These calculated values have been blurred a little, so none is exact

At the approximate HSE06 hybrid DFT level, Sn substituting for Hf complexed with Ba substituting for Hf (SnHf–BaHf) in monoclinic hafnium dioxide (#14) (remark: some electrons of Ba_Hf–Sn_Hf(-4) may be the host's own; the host may rearrange around Ba_Hf–Sn_Hf(-4)) shows an association energy (positive if bound) for Fermi energy at the conduction band edge of -0.58 eV.

According to approximate HSE06 hybrid DFT, interstitial Li complexed with an Au substitutional (Li_i–Au_Si) in Si (elemental silicon) has an association energy (positive if bound) for Au_Si (q = 0) + Li_i (q = +1) → (Au_Si–Li_i) (q = +1) of 0.49 eV.